crystal & space group & case & functional & result \\
\hline
cubic Ba$_{5}$LiAg$_{2}$Bi$_{2}$Sb & Fm$\bar{3}$m, no. 225 & - & ML-r2SCAN & hole effective mass m$_{h}$* 0.3 m0 \\
trigonal Mg$_{4}$Sb$_{2}$O$_{9}$ & P$\bar{3}$c1, no. 165 & (01$\bar{1}$1) face, from the bulk band edges & ML-HSE06 & E$_{vac}$ − E$_{VBM}$ 7.9 eV \\